crystal, space group, method, bulk modulus B [GPa]
B₂Sb₂O₇, "Pmm2, orthorhombic", ML-r²SCAN+U, 92